Estimates from a network trained on simulations for known or invented materials (not simulated directly).

Compound & Space group & Case & Method & Remark & Result \\
\hline
CdP2 & I4122 & C on P's site, in the growth that favours it most & ML-r2SCAN with HSE06 band edges & further charges may be stable & defect formation energy E^f for a mid-gap Fermi level 2.66 eV \\
GaNbMoO$_{7}$ & P2$_{1}$/c & - & ML-r2SCAN+rVV10 & - & ΔH$_{f}$ -2.37 eV atom⁻¹ \\
amorphous Ge$_{0.69}$Hf$_{0.31}$O$_{2}$ & - & - & ML-r2SCAN with HSE06's shift & a learned potential made the glass; this method failed a lab check & predicted optical band gap E$_{g}$ from the Tauc plot 4.89 eV \\
RbCu3Ti2O6 & P63/mcm & (10-10) surface & ML-r²SCAN & - & ionization potential (IP) 4.11 eV \\
CaGa2Cu9 & R3m & (11-20) surface & ML-RPBE & - & RPBE adsorption energy of C 3.02 eV \\
Na$_{2}$CuHgF$_{6}$ & P2$_{1}$/c & - & ML-r2SCAN+U & - & hole effective mass m$_{p}$* 4.8 m₀ \\
NiH$_{16}$C$_{13}$S$_{5}$N$_{5}$ & P2$_{1}$ & vacancy on the N sublattice (V$_{N}$) & ML-r2SCAN+rVV10 with HSE06 band edges & further charges may be stable & ε(0/-) − E$_{v}$ 2.06 eV \\
KRbSnSiTe$_{4}$ & P2$_{1}$/c & temperature: 300 & ML-r2SCAN+rVV10 & - & Tr(κ$_{L}$)/3 of the isotopically pure material at 300 K (BTE, r2SCAN functional) 0.282 W/m-K \\
amorphous In24Se37Te39 & - & - & ML-r2SCAN+rVV10 & a learned potential made the glass & material density 5.55 g/cm³ \\
Au(001) on Ti-ended Ti5Si3(0001) (Mn5Si3 structure) & - & - & ML-r2SCAN+rVV10 & this method failed a lab check & work of interfacial separation per unit area 3.50 J m⁻² \\
In$_{2}$V$_{2}$O$_{7}$ & P$\bar{1}$ & - & ML-r2SCAN+U & - & mean linear CTE at 300 K 5.8 10⁻⁶/K \\
Nb3SbSe6 & P6322 & - & ML-r2SCAN+rVV10 & - & plasma frequency ω$_{p}$ 1.53 eV \\
TaMnGa & Imma & - & ML-r²SCAN & - & plasma frequency ω$_{p}$ 2.18 eV \\
ZrRu gate on a-HfO$_{2}$ & - & - & ML-r²SCAN & a learned potential made the glass; this method failed a lab check & WF_eff 3.68 eV \\
Na9Tl3PdGa7W6O32 & Cm & - & ML-r2SCAN+U & - & predicted band gap E$_{g}$ 0.91 eV \\
TiNiSn(110) on a rhombohedral Al$_{2}$O$_{3}$(0001) substrate & - & - & ML-r2SCAN+rVV10 with HSE06 band edges & - & valence-band offset (TiNiSn minus Al$_{2}$O$_{3}$) 3.73 eV \\
Ni$_{3}$Si/diamond(111) & - & - & ML-r²SCAN & - & specific interfacial energy 3.41 J m⁻² \\
Hf$_{3}$Rh$_{5}$/GaN(000$\bar{1}$) & - & - & ML-r²SCAN & - & specific interfacial energy 1.65 J m⁻² \\
CaLi$_{4}$As$_{2}$ & P4$_{2}$/mnm & - & ML-r²SCAN & - & predicted band gap E$_{g}$ 1.38 eV \\
Ba$_{2}$MgAg$_{4}$Sn$_{3}$ & P$\bar{4}$m2 & - & ML-r²SCAN & - & incompressibility 51.4 GPa \\
KNa$_{2}$PO$_{4}$ & Pmn2$_{1}$ & - & ML-r²SCAN & without LO-TO splitting & ω$_{max}$(Γ) 1054 cm^-1 \\
Ca$_{15}$Cr$_{6}$P$_{7}$N$_{14}$ & P31m & - & ML-r²SCAN & - & predicted band gap E$_{g}$ 0.00 eV \\
ThGe & Fm-3m & - & ML-r²SCAN & - & incompressibility 88 GPa \\
amorphous Sb18Po67Se15 & - & - & ML-r2SCAN+D3 & a learned potential made the glass & formation energy -0.08 eV atom⁻¹ \\
Sb & R-3m & dilute Al solute & ML-r2SCAN+rVV10 & - & solution energy referenced to the solute's elemental chemical potential 0.34 eV \\
AlGaAs (Al fraction 0.0625)–GaAsSb (Sb fraction 0.5) heterointerface, (001) orientation, at the in-plane lattice constant of GaAs & - & - & ML-HSE06 + SOC & this method failed a lab check & conduction-band offset (GaAs$_{0.5}$Sb$_{0.5}$ minus Al$_{0.0625}$Ga$_{0.9375}$As) 0.17 eV \\
Sc$_{2}$CrInC & P4/mmm & Sc$_{i}$ migration, path: the easiest & ML-r2SCAN on a learned potential's paths & - & activation barrier for hopping 0.80 eV \\
Cu$_{2}$MnV$_{3}$(PO$_{4}$)$_{6}$ & P1 & - & ML-HSE06 & - & predicted band gap E$_{g}$ 0.95 eV \\
TlGaTe$_{2}$ & I$\bar{4}$2d & (110)-oriented surface & ML-RPBE & - & RPBE adsorption energy of C 4.77 eV \\
YCu$_{2}$/SiGe(110) & - & - & ML-r2SCAN with HSE06 band edges & this method failed a lab check & electron barrier height 0.56 eV \\
NaMg$_{8}$ & I4/mmm & (001)-oriented surface & ML-r²SCAN & - & work function Φ 3.23 eV \\
Ag alloyed with Sr (T = 600 K) & - & - & ML-r²SCAN & - & Gibbs free energy of grain boundary segregation -0.90 eV \\